Estimated by a model fitted to DFT

crystal & functional & work per unit area to separate the interface into two free surfaces [J m⁻²] \\
\hline
CsCl-type HoRh(111) on top of hexagonal AuSn(10-11) & estimated r2SCAN+rVV10 & 2.85 \\
cubic Ti2C(100) on top of cubic HfN(100) & estimated r2SCAN+rVV10 & 4.52 \\
cubic LaSb(100) on top of cubic BaMoO3(100) & estimated r2SCAN+rVV10 & 1.37 \\
body-centered cubic Li(110) on top of monoclinic CoGe(001) & estimated r2SCAN+rVV10 & 2.43 \\